Estimates for ideal, clean interfaces

Ti$_{3}$Se$_{4}$(11$\bar{2}$0) deposited on Pt$_{2}$Ge$_{3}$(001) was studied in ML-r2SCAN+rVV10, where its work of separation (WoS) equals 0.97 J m⁻².
Within ML-r2SCAN+rVV10, cubic cadmium sulfide (100) deposited on Cs$_{2}$HgO$_{2}$(101) is found to have a work of separation (WoS) of 0.65 J m⁻².
Within ML-r2SCAN+rVV10, palladium diarsenide (110) deposited on arsenic trisulfide (010) (remark: this method failed a lab check: work of separation) is found to have a work of separation (WoS) of 0.49 J m⁻².
copper dialuminide (110) deposited on cadmium oxide (100) was studied in ML-r2SCAN+rVV10 (remark: this method failed a lab check: work of separation), where its work of separation (WoS) equals 1.77 J m⁻².
Within ML-r2SCAN+rVV10, cobalt(II) oxide (100) deposited on aluminum antimonide (110) is found to have a work of separation (WoS) of 0.82 J m⁻².
C2/m CuAl(001) on Pnma MoO3(100) was studied in ML-r2SCAN+rVV10 (remark: this method failed a lab check: work of separation), where its work of separation (WoS) equals 1.8 J m⁻².
Cmcm ScGe(111) on P63/mmc Mg(0001) was studied in ML-r2SCAN+rVV10, where its work of separation (WoS) equals 1.42 J m⁻².
Cu$_{3}$Al(100) deposited on YIr$_{2}$(111) was studied in ML-r2SCAN+rVV10, where its work of separation (WoS) equals 3.31 J m⁻².